# Output of a DFT surrogate for materials that may not exist

We ran ML-r²SCAN with HSE06 band edges on Mo on the Te site in monoclinic Mg2MoO4(TeO3) (#4) (remark: further charges may be stable) and found that its E(0/-) - E_VBM is 4.5 eV. When Na on the Ga site in cubic Na3Ga3Sb4 (#220) is calculated with ML-r²SCAN+rVV10 with HSE06 band edges (remark: further charges may be stable), the E(0/-) - E_VBM is 0.0 eV. When Ga-site Mn in trigonal InGa3N4 (#156) is calculated with ML-r²SCAN with HSE06 band edges (remark: further charges may be stable), the E(0/-) - E_VBM is 1.4 eV. We ran ML-r²SCAN with HSE06 band edges on Se-site N in tetragonal ZnBeSe2 (#122) (remark: further charges may be stable) and found that its E(0/-) - E_VBM is 0.1 eV. When Ca-site Li in orthorhombic SrCaO2 (#62) is calculated with ML-r²SCAN with HSE06 band edges (remark: further charges may be stable), the E(0/-) - E_VBM is 1.0 eV. We ran ML-r²SCAN with HSE06 band edges on Li on Zn's site in SrCaZnP2 (Cmc21) (remark: further charges may be stable) and found that its E(0/-) - E_VBM is 0.0 eV. When Sc on S's site in CuZn3InS5 (P1) is calculated with ML-r²SCAN with HSE06 band edges (remark: further charges may be stable), the E(0/-) - E_VBM is 1.7 eV. We ran ML-DD-RSH-CAM on P-site Pd in orthorhombic Sr3P4 (#43) (remark: further charges may be stable) and found that its E(0/-) - E_VBM is 1.0 eV. We ran ML-r²SCAN+rVV10 with HSE06 band edges on Bi-site Pb in tetragonal NaCd2BiTe4 (#121) (remark: further charges may be stable) and found that its E(0/-) - E_VBM is 0.2 eV. We ran ML-HSE06 hybrid DFT on a Mg vacancy in orthorhombic MgTiO3 (#61) (remark: further charges may be stable) and found that its E(0/-) - E_VBM is 1.4 eV. When a S vacancy in monoclinic Ba3Sc2Si2S10 (#14) is calculated with ML-DD-RSH-CAM (remark: further charges may be stable), the E(0/-) - E_VBM is 3.6 eV. When an As vacancy in tetragonal Be2SnSiAs4 (#82) is calculated with ML-HSE06 hybrid DFT (remark: further charges may be stable), the E(0/-) - E_VBM is 1.0 eV. We ran ML-HSE06 hybrid DFT on Ga-site Ni in rhombohedral HgGa4P4Se (#160) (remark: further charges may be stable) and found that its E(0/-) - E_VBM is 0.1 eV. When Ta-site vanadium in rhombohedral AgTaO3 (#167) is calculated with ML-HSE06 hybrid DFT (remark: further charges may be stable), the E(0/-) - E_VBM is 1.5 eV. We ran ML-HSE06 hybrid DFT on O-site Br in monoclinic ScTaO4 (#13) (remark: further charges may be stable) and found that its E(0/-) - E_VBM is 5.0 eV. When Te-site Sn in monoclinic As2Te3 (#12) is calculated with ML-HSE06 hybrid DFT (remark: further charges may be stable), the E(0/-) - E_VBM is 0.3 eV. We ran ML-r²SCAN with HSE06 band edges on the O self-interstitial in monoclinic TmBS3O12 (#15) (remark: further charges may be stable; 4f levels left out) and found that its E(0/-) - E_VBM is 3.6 eV. We ran ML-r²SCAN+rVV10 with HSE06 band edges on As-site C in rhombohedral K3Ag3As2 (#166) (remark: further charges may be stable) and found that its E(0/-) - E_VBM is 1.0 eV. When Cu on the Sb site in rhombohedral CuSbTe2 (#160) is calculated with ML-r²SCAN with HSE06 band edges (remark: further charges may be stable), the E(0/-) - E_VBM is 0.0 eV. When interstitial Pt in PtSeO3 (P21/m) is calculated with ML-r²SCAN+rVV10 with HSE06 band edges (remark: further charges may be stable), the E(0/-) - E_VBM is 2.1 eV. We ran ML-HSE06 hybrid DFT on a Zn vacancy in orthorhombic ZnP (#61) (remark: further charges may be stable) and found that its E(0/-) - E_VBM is 0.0 eV. When an Al vacancy in cubic InAl3N4 (#215) is calculated with ML-r²SCAN with HSE06 band edges (remark: further charges may be stable), the E(0/-) - E_VBM is 1.9 eV. When S-site P in hexagonal Ga2S3 (#169) is calculated with ML-r²SCAN with HSE06 band edges (remark: further charges may be stable), the E(0/-) - E_VBM is 0.8 eV. We ran ML-r²SCAN+rVV10 with HSE06 band edges on Te-site F in orthorhombic Mg2Mn2Te3Se (#38) (remark: further charges may be stable) and found that its E(0/-) - E_VBM is 1.9 eV.